A fitted model's guesses for known or invented materials (not calculations):

Calculations on GaTi2Nb3O13 (space group P2/m) with ML-DFT (r2SCAN) yield a F_vib(200 K) of 62.7 meV per atom.

Calculations on Ca2Se3O8 (space group C2/c) with ML-DFT (r2SCAN) yield a F_vib(200 K) of 50.1 meV per atom.

Calculations on MnCo₃F₈ (space group C222, #21) with ML-r2SCAN+U yield a F_vib(200 K) of 33.9 meV per atom.

Calculations on RePPd₃Ru (space group I4̄2d, #122) with ML-DFT (r2SCAN) yield a F_vib(200 K) of 9.2 meV per atom.